Estimates, from a fitted model

# ML-estimated lattice parameter a [angstroms]; ML-estimated shear modulus [GPa]; ML-estimated linear thermal expansion coefficient [10⁻⁶/K]; ML-estimated bulk modulus [GPa]; ML-estimated thermal conductivity k [W m⁻¹ K⁻¹]
HfGaSn [P$\bar{6}$2c]: 5.36 57 11.9 100 13
NaCdF$_3$ [Pm$\bar{3}$m]: 4.42 22.7 18.5 58 2.6
Nd$_3$LaBi$_5$ [P6$_3$/mcm]: 9.9 27.1 14.8 61 7.7
Mn$_{2.83}$Ni$_{0.17}$In [P$\bar{4}$3m]: 6.26 46.4 17.6 87 4.7
Ti$_{0.17}$Ta$_{0.7505}$Nb$_{0.0395}$V$_{0.04}$C [Fm$\bar{3}$m]: 4.89 218 7.3 318 26
Ba$_3$Ta$_2$Zn$_{0.9}$Cd$_{0.1}$O$_9$ [P$\bar{3}$m1]: 5.81 69 9.8 142 2.3
L21 TaCo$_2$Si: 5.70 94 9.2 238 18
HfGaNi [P$\bar{6}$2m]: 7.0 83 10.5 161 13
Ce$_{0.15}$Nd$_{0.85}$S [Fm$\bar{3}$m]: 6.6 42.6 12.7 82 14
CeOSbS$_2$ [P4/nmm]: 4.03 30.5 14.8 71 1.0
BaYFe$_2$N$_5$ [P4/mmm]: 5.29 58 11.7 112 5.0
Fe$_{0.93}$Ni$_{0.07}$Se [P4/nmm]: 3.81 19.4 16.7 32.9 3.3
NdPt$_2$Ga$_2$ [I4/mmm]: 4.23 29.5 12.2 128 18
MnOs3H7 [P63/mmc]: 4.84 64 13.5 131 11
Fe$_{1.89}$Ni$_{0.9306}$Co$_{0.0594}$Pd$_{0.12}$P [I$\bar{4}$]: 9.3 64 11.9 176 5.6
Na$_2$CsPdF$_5$ [P4/mbm]: 7.6 16.7 26.9 35.2 1.3
Ca0.75Ce0.25In [Pm-3m]: 5.72 24.2 17.9 43.1 17
Si$_2$F [P6$_3$/mmc]: 4.41 32.7 11.6 43.4 12
NbSiS2 [Fm-3m]: 4.02 52 9.8 98 15
NdTl5Co2O24N12 [Pn-3]: 10.3 14.4 23.1 35.6 1.1
CsSi$_3$ [I$\bar{4}$m2]: 8.8 16.0 18.8 26.5 2.8
Mo2Fe10Nd [I4/mmm]: 8.5 68 10.1 147 7.6
Mn$_{0.56}$Fe$_{0.44}$Ru$_2$Sn [Fm$\bar{3}$m]: 6.9 91 10.0 197 16
Rb$_3$Fe$_6$BrO$_{10}$ [R3m]: 7.2 27.6 14.0 71 3.0
BaLa$_2$MgS$_5$ [I4/mcm]: 8.0 33.4 15.2 60 1.1
Pr$_4$MgCo$_{0.7}$Rh$_{0.3}$ [F$\bar{4}$3m]: 14.4 16.3 14.8 43.1 0.68
Sc$_2$Sb$_{0.97}$P$_{0.03}$ [P4/nmm]: 4.29 45.0 12.7 77 9
Zn$_{0.83}$Cd$_{0.17}$S [P6$_3$mc]: 3.85 29.1 6.7 73 5.1
Nd$_3$Ta$_5$O$_{12}$ [I$\bar{4}$3m]: 8.8 83 6.9 177 4.0
NAs [Fm$\bar{3}$m]: 4.78 79 14.1 96 22
Sn$_2$Pd$_3$Se$_2$ [R$\bar{3}$m]: 6.15 26.6 16.2 77 12
Mg2W2O7 [Fd-3m]: 7.5 87 6.8 181 4.7